{"formula": "(111̄)-oriented GaCaTlN₂ surface", "sg": "P2₁/c", "case": "from the bulk band edges", "xc": "ML-r2SCAN", "valence band maximum below the vacuum level [eV]": 3.7}
{"formula": "(103)-oriented sodium tetraselenide surface", "sg": "I4̄2d", "case": "from the bulk band edges", "xc": "ML-r2SCAN", "valence band maximum below the vacuum level [eV]": 5.1}
{"formula": "(111)-oriented ZnCdGe₂O₆ surface", "sg": "C2/c", "case": "from the bulk band edges", "xc": "ML-HSE06", "valence band maximum below the vacuum level [eV]": 8.1}
{"formula": "(110)-oriented ZrCrCuS₄ surface", "sg": "Imma", "case": "from the bulk band edges", "xc": "ML-HSE06", "valence band maximum below the vacuum level [eV]": 5.8}
{"formula": "CoThCl6", "sg": "Pnna", "case": "(101) surface, from the bulk band edges", "xc": "ML-r²SCAN+U+rVV10", "valence band maximum below the vacuum level [eV]": 7.9}
{"formula": "(010)-oriented Y₂Se₂S surface", "sg": "Immm", "case": "from the bulk band edges", "xc": "ML-r²SCAN+rVV10", "valence band maximum below the vacuum level [eV]": 5.5}
{"formula": "SrIrF6·2H2O", "sg": "P21/c", "case": "(100) surface, from the bulk band edges", "xc": "ML-HSE06", "valence band maximum below the vacuum level [eV]": 7.2}
{"formula": "(011)-oriented CuKS₄ surface", "sg": "P2₁2₁2₁", "case": "from the bulk band edges", "xc": "ML-r²SCAN+rVV10", "valence band maximum below the vacuum level [eV]": 4.4}
{"formula": "(101)-oriented LaPSe₃ surface", "sg": "Pnma", "case": "from the bulk band edges", "xc": "ML-r2SCAN", "valence band maximum below the vacuum level [eV]": 5.0}
{"formula": "(101̄)-oriented Ba₂Sb₃ surface", "sg": "P2₁/c", "case": "from the bulk band edges", "xc": "ML-r²SCAN+rVV10", "valence band maximum below the vacuum level [eV]": 3.5}
{"formula": "(001)-oriented HfB₄O₈ surface", "sg": "C2/c", "case": "from the bulk band edges", "xc": "ML-r2SCAN", "valence band maximum below the vacuum level [eV]": 8.2}
{"formula": "(101̄4)-oriented ScKO₂ surface", "sg": "R3̄m", "case": "from the bulk band edges", "xc": "ML-HSE06", "valence band maximum below the vacuum level [eV]": 4.9}
{"formula": "Ca7AgW8O32", "sg": "P-4", "case": "(102) surface, from the bulk band edges", "xc": "ML-HSE06", "valence band maximum below the vacuum level [eV]": 7.7}
{"formula": "Bi2OSe2", "sg": "Cmc21", "case": "(150) surface, from the bulk band edges", "xc": "ML-r2SCAN", "valence band maximum below the vacuum level [eV]": 5.1}
{"formula": "(110)-oriented perovskite GaSmO₃ surface", "case": "from the bulk band edges", "xc": "ML-HSE06", "remark": "4f levels left out", "valence band maximum below the vacuum level [eV]": 7.6}
{"formula": "BaYCuS3", "sg": "P21/m", "case": "(20-1) surface, from the bulk band edges", "xc": "ML-HSE06", "valence band maximum below the vacuum level [eV]": 5.0}
{"formula": "(101̄)-oriented Zn₂CSiH₄ surface", "sg": "P2₁", "case": "from the bulk band edges", "xc": "ML-HSE06", "valence band maximum below the vacuum level [eV]": 6.2}
{"formula": "(100)-oriented Rh₇Mn₉Li₇O₃₂ surface", "sg": "P1", "case": "from the bulk band edges", "xc": "ML-r²SCAN+U", "valence band maximum below the vacuum level [eV]": 5.2}
{"formula": "(110)-oriented SbN₂O₅F₃ surface", "sg": "I222", "case": "from the bulk band edges", "xc": "ML-HSE06", "valence band maximum below the vacuum level [eV]": 9.2}
{"formula": "Ca2NdRuO6", "sg": "Pc", "case": "(100) surface, from the bulk band edges", "xc": "ML-r2SCAN", "remark": "4f levels left out", "valence band maximum below the vacuum level [eV]": 5.0}
{"formula": "(0001)-oriented Sn₄ReK₂O₁₁ surface", "sg": "P3̄m1", "case": "from the bulk band edges", "xc": "ML-HSE06", "valence band maximum below the vacuum level [eV]": 3.5}
{"formula": "Hg2Mo5O16", "sg": "P2/c", "case": "(010) surface, from the bulk band edges", "xc": "ML-HSE06", "valence band maximum below the vacuum level [eV]": 8.1}
{"formula": "(112̄0)-oriented MnCdSe₂ surface", "sg": "P3m1", "case": "from the bulk band edges", "xc": "ML-HSE06", "valence band maximum below the vacuum level [eV]": 6.3}
{"formula": "Ca2VN3", "sg": "C2/c", "case": "(010) surface, from the bulk band edges", "xc": "ML-r2SCAN", "valence band maximum below the vacuum level [eV]": 2.7}